Learned estimates of DFT results for materials that may not exist (not simulated directly).

We ran ML-r²SCAN on a Sn3Cr gate electrode on a-HfO2 (remark: a learned potential made the glass) and found that its unrelaxed interfacial separation energy per unit area is 0.6 J/m². When a largely disordered IrTi gate electrode on a-SiO2 is calculated with ML-r²SCAN (remark: a learned potential made the glass), the unrelaxed interfacial separation energy per unit area is 2.9 J/m². When W3Nb on amorphous Al2O3 is calculated with ML-r²SCAN (remark: a learned potential made the glass), the unrelaxed interfacial separation energy per unit area is 2.7 J/m². We ran ML-r²SCAN on Cu3Bi on amorphous HfO2 (remark: a learned potential made the glass) and found that its unrelaxed interfacial separation energy per unit area is 0.4 J/m². We ran ML-r²SCAN on a Pb3Ba gate electrode on a-HfO2 (remark: a learned potential made the glass) and found that its unrelaxed interfacial separation energy per unit area is 1.5 J/m². When a largely disordered LuPt gate electrode on a-HfSiO4 is calculated with ML-r²SCAN (remark: a learned potential made the glass), the unrelaxed interfacial separation energy per unit area is 2.8 J/m². When a largely disordered LaRe gate electrode on a-Al2O3 is calculated with ML-r²SCAN (remark: a learned potential made the glass), the unrelaxed interfacial separation energy per unit area is 3.5 J/m². We ran ML-r²SCAN on a Cu3W gate electrode on a-HfO2 (remark: a learned potential made the glass) and found that its unrelaxed interfacial separation energy per unit area is 1.4 J/m². When crystalline VWN2 on amorphous HfSiO4 with 2 O/nm² between them is calculated with ML-r²SCAN (remark: a learned potential made the glass), the unrelaxed interfacial separation energy per unit area is 1.9 J/m². We ran ML-r²SCAN on crystalline Hf3TaN4 on amorphous Al2O3 with 4.5 O/nm² between them (remark: a learned potential made the glass) and found that its unrelaxed interfacial separation energy per unit area is 4.7 J/m². When a SbAu gate electrode on a-HfO2 is calculated with ML-r²SCAN (remark: a learned potential made the glass), the unrelaxed interfacial separation energy per unit area is 0.4 J/m². When a crystalline Cr3Pt gate electrode on a-HfSiO4 is calculated with ML-r²SCAN (remark: a learned potential made the glass), the unrelaxed interfacial separation energy per unit area is 1.8 J/m².